Estimates, from a fitted model

Each compound, then its ML-estimated effective mass of electrons [m₀]
BLaO6Te = 0.9
Ga10GeCa3O20 = 0.38
Sr2ZnAs2 = 0.25
AgIn5O8 = 0.23
BaCeAs2 = 2.6
AgLuSe2 = 0.41
Ga6Hg4S12Te = 0.19
GaBi0.05P0.95 = 0.31